Machine-learning estimates, not calculations

ML-predicted r²SCAN+rVV10 predicts that a Ho (10-10) [P63/mmc]/Mo2B (101) [I4/mcm] junction has a work of separation of 3.93 J/m².